formula & space group & case & theory & remark & result \\
\hline
Cs3GeW2(SO4)6 & #2 & - & ML-r²SCAN+U & - & predicted bandgap energy 1.97 eV \\
Ag2CdSiS4 & #121 & point defect V_Ag, under the most favorable growth conditions for the defect & ML-r²SCAN with HSE06 band edges & further charges may be stable & formation energy with the Fermi level at midgap -0.02 eV \\
Bi4As4O11S & #7 & point defect Cl_i & an ML model of the study of a defect (r²SCAN, against HSE06's band edges) & further charges may be stable & mid-gap defect formation energy in the most favourable chemical-potential limit 1.70 eV \\
Tb0.9Ti0.1O0.94N0.4 on top of ML WSe2 & - & - & ML-r²SCAN with hybrid band edges & a learned potential made the glass; this method failed a lab check; 4f levels left out & CBO (insulator relative to the semiconductor) 2.20 eV \\